Q: What does ML-r²SCAN+rVV10 give for amorphous S56Cu23Ge21 oxide (remark: a learned potential made the glass)?
A: The density (d) is 3.45 g cm⁻³.

Q: What does ML-r²SCAN+rVV10 give for amorphous Mg84Ir16 oxide (remark: a learned potential made the glass)?
A: The density (d) is 4.35 g cm⁻³.

Q: What does ML-r²SCAN+rVV10 give for a-Al0.76Si0.17Y0.07O1.585 (remark: a learned potential made the glass)?
A: The density (d) is 3.19 g cm⁻³.

Task: estimate the ML-r²SCAN+rVV10 result for amorphous Zn43Si35Ti22 oxide (remark: a learned potential made the glass).
Answer: density (d) 3.82 g cm⁻³

Task: estimate the ML-r²SCAN+rVV10 result for amorphous Si66Nb18Fe16 oxide (remark: a learned potential made the glass).
Answer: density (d) 2.87 g cm⁻³

Task: estimate the ML-r²SCAN+rVV10 result for a-Ti0.35Sn0.34Ge0.31O2 (remark: a learned potential made the glass).
Answer: density (d) 4.92 g cm⁻³

Q: What does ML-r2SCAN meta-GGA give for a-Cu72N28 (remark: a learned potential made the glass)?
A: The density (d) is 6.20 g cm⁻³.

Q: What does ML-r²SCAN+rVV10 give for a-Si0.87Zr0.13OxNy (N/(N+O) = 0.42) (remark: a learned potential made the glass)?
A: The density (d) is 3.04 g cm⁻³.

Task: estimate the ML-r2SCAN meta-GGA result for amorphous Fe54B38Mo8 (remark: a learned potential made the glass).
Answer: density (d) 7.25 g cm⁻³

Task: estimate the ML-r2SCAN meta-GGA result for B23Ca32Co34Ti11 amorphous alloy (remark: a learned potential made the glass).
Answer: density (d) 3.66 g cm⁻³

Task: estimate the ML-r2SCAN meta-GGA result for Co87Hf4Zr9 amorphous alloy (remark: a learned potential made the glass).
Answer: density (d) 9.05 g cm⁻³

Q: What does ML-r²SCAN+rVV10 give for amorphous Ta65Ni15Ti14Hf6 oxide (remark: a learned potential made the glass)?
A: The density (d) is 7.19 g cm⁻³.